Machine-learning estimates (not calculations).

Calculations on Al5Sr4 (space group No. 194) with ML-DFT-r2SCAN yield a reflectivity (633 nm) of 54 %. Calculations on Zr2Hf2S3 (space group No. 12) with ML-DFT-r2SCAN yield a reflectivity (633 nm) of 53 %. Calculations on Pd3Zn (space group Pmmn) with ML-DFT-r2SCAN yield a reflectivity (633 nm) of 63 %. With ML-DFT-r2SCAN, we obtain for In4Pt4La5 (space group No. 87) a reflectivity (633 nm) of 53 %.